Neural-network predictions for possibly hypothetical materials (not simulated directly)

Formula	Space group	Case	Theory	Ionization potential (IP) [eV]
O6 Sb2 Te1	C2/m, monoclinic	(001) slab, from the bulk band edges	ML-HSE06	5.9